{"formula": "titanium diselenide/gallium telluride monolayer", "xc": "ML-r2SCAN+rVV10", "unrelaxed work of adhesion [J/m2]": 0.25}
{"formula": "monolayer arsenene on TiSe2", "xc": "ML-r2SCAN+rVV10", "unrelaxed work of adhesion [J/m2]": 0.27}
{"formula": "gallium (010)/α-In2Se3 monolayer (octahedral indium down)", "xc": "ML-r2SCAN+rVV10", "unrelaxed work of adhesion [J/m2]": 1.82}
{"formula": "tantalum (111)/hafnium diselenide monolayer", "xc": "ML-r2SCAN+rVV10", "unrelaxed work of adhesion [J/m2]": 1.89}
{"formula": "monolayer SnS on NbS2", "xc": "ML-r2SCAN+rVV10", "unrelaxed work of adhesion [J/m2]": 0.49}
{"formula": "cobalt (0001)/WSi2N4 monolayer", "xc": "ML-r2SCAN+rVV10", "unrelaxed work of adhesion [J/m2]": 0.47}
{"formula": "iridium (111)/MoSSe monolayer (Se side down)", "xc": "ML-r2SCAN+rVV10", "unrelaxed work of adhesion [J/m2]": 1.17}
{"formula": "nickel (100)/tin selenide monolayer", "xc": "ML-r2SCAN+rVV10", "unrelaxed work of adhesion [J/m2]": 2.90}
{"formula": "titanium disulfide/platinum ditelluride monolayer", "xc": "ML-r2SCAN+rVV10", "unrelaxed work of adhesion [J/m2]": 0.31}
{"formula": "monolayer MoSi2N4 on ZrSiS", "xc": "ML-r2SCAN+rVV10", "unrelaxed work of adhesion [J/m2]": 0.32}
{"formula": "Td-MoTe2/tin diselenide monolayer", "xc": "ML-r2SCAN+rVV10", "unrelaxed work of adhesion [J/m2]": 0.26}
{"formula": "tantalum carbide (100)/antimony telluride monolayer", "xc": "ML-r2SCAN+rVV10", "unrelaxed work of adhesion [J/m2]": 0.75}